# Properties predicted by machine learning for materials that may not exist

Q: What does ML-r2SCAN+rVV10 give for triclinic C13H8FMgO3 (P-1)?
A: The valence-band hole effective mass is 9.7 m_e.